Machine-learning estimates, not calculations

Task: estimate the surrogate HSE06 hybrid DFT result for the (Si(C) + Sn(Si)) complex in 4H-silicon carbide (remark: shallow levels aren't counted).
Answer: (+1/0) donor level above the valence band 0.58 eV

Q: What does ML-predicted HSE06 hybrid DFT give for La on Hf's site next to interstitial Li in HfO2 [Pca21] (remark: shallow levels aren't counted)?
A: The (+1/0) donor level above the valence band is 0.61 eV.